Machine-learning estimates, not calculations

Task: estimate the estimated r²SCAN+rVV10 result for an orthorhombic CaZrO$_{3}$ (100)/orthorhombic BiGaO$_{3}$ (001) junction.
Answer: ideal work of separation 1.6 J/m^2